Task: estimate the ML-DFT (r2SCAN) result for the (101) surface plane of tetragonal LaY5Ag4 [#123].
Answer: surface energy 1.09 J/m²

Task: estimate the ML-r²SCAN+rVV10 result for orthorhombic Sr3Ca2Zn4As6 [#63] (for T = 300 K).
Answer: isotopically pure lattice thermal conductivity 2.03 W/(m K)

Task: estimate the ML-DFT (r2SCAN) result for triclinic Sr3LiReSiN6 [#1] (for T = 300 K).
Answer: isotopically pure lattice thermal conductivity 2.51 W/(m K)

Q: What does ML-r²SCAN with HSE06 band edges give for a missing O atom in triclinic In(PtO3)(OH) [#2] (remark: further charges may be stable)?
A: The transition level above valence band (+1/0) is 0.98 eV.

Q: What does ML-hybrid DFT (HSE06) give for Cr on the Ga site in cubic ordered Ga0.875Al0.125Sb [#216] (remark: further charges may be stable)?
A: The transition level above valence band (0/-1) is 0.30 eV.

Task: estimate the ML-r²SCAN+rVV10 result for ML α-In2Se3 (octahedral indium down) on a scandium(0001) electrode.
Answer: unrelaxed work of separation 6.59 J/m²

Q: What does ML-DFT (r2SCAN) give for orthorhombic YMg2InFe5O12 [#31]?
A: The predicted band gap is 0.05 eV.

Task: estimate the ML-DFT (r2SCAN) result for Sr2AgCd2V3S12 [I41/acd] (temperature: 300).
Answer: mean lattice thermal conductivity with one isotope of each element at 300 K by the Boltzmann equation in r2SCAN 0.68 W/(m K)

Q: What does ML-r²SCAN+rVV10 give for the (B_O + O_B) defect complex in hexagonal Ba3SbBO3 [#194] (charge: 0)?
A: The energy to exchange two nearby atoms is 7.36 eV.

Task: estimate the ML-r²SCAN+rVV10 with HSE06 band edges result for ML WSSe (Se side down) on a ruthenium(10-10) electrode (remark: this method failed a lab check).
Answer: electron barrier 1.00 eV

Task: estimate the ML-r²SCAN+rVV10 with HSE06 band edges result for S on Ca's site in Ca3PbS4 [C2/m] (in the growth that favours it most) (remark: further charges may be stable).
Answer: formation energy with Fermi level in mid gap 1.65 eV

Task: estimate the ML-r²SCAN with HSE06 band edges result for a S interstitial in orthorhombic CaMnSiS4 [#40] (remark: further charges may be stable).
Answer: transition level above valence band (+1/0) 0.72 eV

Q: What does ML-DFT (r2SCAN) give for melt-quenched amorphous Co18Fe70Pb12 (remark: a learned potential made the glass)?
A: The density is 8.54 g/cm³.

Task: estimate the ML-HSE06+SOC result for the In0.3125Ga0.6875As0.375Sb0.625/AlAs0.125Sb0.875 interface grown on InP(001) (remark: this method failed a lab check).
Answer: electron barrier from the first layer into the second 0.44 eV

Q: What does ML-r²SCAN with HSE06 band edges give for a HfGe/InAlP2(001) stack (remark: this method failed a lab check)?
A: The electron barrier is 1.04 eV.

Task: estimate the ML-HSE06+SOC result for the GaAs0.0625Sb0.9375/In0.0625Al0.4375Ga0.5Sb interface grown on In0.275Al0.725As(001) (remark: this method failed a lab check).
Answer: hole barrier from the first layer into the second 0.12 eV

Q: What does ML-r²SCAN+rVV10 give for Mo3Al2C(100) (P4_132) grown on calcium chromate (110) (I4_1/amd) (remark: this method failed a lab check)?
A: The work of separation is 2.00 J/m².

Q: What does ML-DFT (r2SCAN) give for rhombohedral Li4Sn3Se8 [#166]?
A: The bulk modulus is 37.2 GPa.

Task: estimate the ML-r²SCAN+U result for orthorhombic Sr2CrC4 [#33].
Answer: energy of formation -0.10 eV per atom

Q: What does ML-DFT (r2SCAN) give for the (102) surface plane of orthorhombic TaFeAl [#63]?
A: The work function is 4.32 eV.

Task: estimate the ML-hybrid DFT (HSE06) result for triclinic Cs9Ca2O3F7 [#2].
Answer: electronic permittivity 2.59

Q: What does ML-hybrid DFT (HSE06) give for the (110) surface of Ga3BiO7 [Cmcm] (from the bulk band edges)?
A: The ionization potential is 8.39 eV.

Task: estimate the ML-hybrid DFT (HSE06) result for the (010) surface of TaMoO4 [Cmmm] (from the bulk band edges).
Answer: ionization potential 5.52 eV

Task: estimate the ML-DFT (r2SCAN) result for orthorhombic Cu10BiTeS10 [#65].
Answer: shear modulus 23.6 GPa

Q: What does ML-HSE06+SOC give for the In0.875Al0.125P/In0.375Ga0.625As interface grown on GaAs(001) (remark: this method failed a lab check)?
A: The electron barrier from the first layer into the second is -0.36 eV.

Task: estimate the ML-r²SCAN with HSE06 band edges result for a ScIn3/zinc selenide (110) stack (remark: this method failed a lab check).
Answer: electron barrier 0.58 eV

Task: estimate the ML-r²SCAN with HSE06 band edges result for a zirconium diboride/zinc telluride (110) stack (remark: this method failed a lab check).
Answer: electron barrier 0.90 eV

Task: estimate the ML-r²SCAN with HSE06 band edges result for N on the O site in tetragonal Na4UO5 [#87] (remark: further charges may be stable).
Answer: transition level above valence band (0/-1) 2.07 eV

Q: What does an ML model of the study of a defect (r²SCAN, against HSE06's band edges) give for interstitial S in Y3IrO6 [R-3] (remark: further charges may be stable)?
A: The defect's formation energy in mid-gap, under the growth that favours it is 3.03 eV.

Q: What does an ML model of a dielectric-dependent hybrid+SOC give for β-Al1.5Ga0.5O3/β-Ga2O3 on β-Ga2O3(001) (remark: this method failed a lab check)?
A: The electron barrier from the first layer into the second is -1.27 eV.

Task: estimate the ML-DFT (r2SCAN) result for the (100) surface plane of tetragonal SrBeS2 [#122].
Answer: ionization potential 5.51 eV

Q: What does ML-HSE06+SOC give for the aluminum arsenide/AlAs0.5Sb0.5 interface grown on GaSb(001) (remark: this method failed a lab check)?
A: The hole barrier from the first layer into the second is -0.22 eV.